# Estimates from a network trained on simulations for materials that may not exist (not calculations)

V-ended aluminium diboride-structured VB2(0001) covered by Ti(0001) was studied in ML-r2SCAN+rVV10 (remark: this method failed a lab check), where its separation work equals 5.23 J/m^2. Within ML-r2SCAN+rVV10, orthorhombic perovskite-structured CaTiO3(001) covered by Ag(111) (remark: this method failed a lab check) is found to have a separation work of 0.72 J/m^2. Within ML-r2SCAN+rVV10, zinc blende-structured BAs(110) covered by Sn(100) (remark: this method failed a lab check) is found to have a separation work of 1.08 J/m^2. Sc(0001) on LaScO3(010) (orthorhombic perovskite structure) was studied in ML-r2SCAN+rVV10 (remark: this method failed a lab check), where its separation work equals 2.50 J/m^2.